Formula	Symmetry	Theory	Remark	Result
a-B2O3-Al2O3-SiO2 (molar ratio 44.2:22.5:33.3)	-	ML-r2SCAN+rVV10	a learned potential made the glass	Young's modulus 50 GPa
Zn3AlAs3	P42/nmc, no. 137	ML-r2SCAN and r2SCAN+rVV10	-	static permittivity 23